# Values estimated by a neural network for known or invented materials (not first-principles results)

Compound, Theory, Remark, Work per unit area to separate the interface without relaxation [J/m2]
Ir3Ta on amorphous HfSiO4, ML-r2SCAN, a learned potential made the glass, 1.40